Calculated results with some random noise added

compound & symmetry & system & method & remark & result \\
\hline
GaP & F-43m & Co migration by the interstitial mechanism, zinc-blende, charge 0, unpaired electrons: 1 & approximate DFT-HSE06 & The search reached its limit of time before it had tried every likely hop, so a lower path is likelier than usual & three-dimensional migration energy 0.17 eV \\
ordered zinc-blende SiGe & - & Br_i diffusion, 1+ charge state & approximate DFT-r2SCAN & At the highest saddle the closed shell isn't the lowest electronic state & three-dimensional migration energy 2.44 eV \\
ordered ferroelectric ZrHfO4 & - & Pt_i diffusion, 2+ charge state & approximate DFT-r2SCAN & - & migration barrier E_m in the [1 0 0] direction 2.34 eV \\
MgO & - & Co_i diffusion, neutral charge state, unpaired electrons: 1 & approximate DFT-HSE06 & - & three-dimensional migration energy 0.4 eV \\
AlN & - & Ta_i diffusion, 2+ charge state, unpaired electrons: 1 & approximate DFT-r2SCAN & - & energy barrier for migration within the (0 0 1) plane 1.66 eV \\
rhombohedral AlLaO3 & - & Mn_i diffusion, neutral charge state, unpaired electrons: 1 & approximate DFT-r2SCAN & - & migration barrier E_m in the [1 2 -1] direction 1.74 eV \\
monoclinic HfO2 & - & La_i diffusion, 3+ charge state & approximate DFT-HSE06 & In r2SCAN a form with the displaced host atom further from the guest, or the host further rearranged, lies up to 0.1 eV below the lowest compact form & migration barrier E_m in the [1 1 0] direction 2.47 eV \\
diamond-cubic C & - & Al_i diffusion, 3+ charge state & approximate DFT-HSE06 & - & three-dimensional migration energy 1.7 eV \\